Estimated by a model fitted to DFT

## polar orthorhombic hafnium oxide, nitrogen hopping between interstitial positions, -1 charge state
ML-predicted HSE results
migration barrier: 0.98 eV

## ZrO2 [P21/c], Fe migration by the interstitial mechanism, monoclinic, charge +2
surrogate HSE results
migration barrier: 3.23 eV